Surrogate-model predictions for real and hypothetical materials (not simulated directly)

ML-DFT-r2SCAN gives Ac4ON3 in Pm-3m a transverse sound speed of 2.5 km/s.